# Learned estimates of DFT results for possibly hypothetical materials (not first-principles results)

compound	theory	remark	energy of formation [eV atom⁻¹]
Nb₂O₅–WO₃–GeO₂ glass (38.9 mol% Nb₂O₅, 38.9 mol% WO₃, 22.2 mol% GeO₂)	ML-r2SCAN+rVV10	a learned potential made the glass	-2.5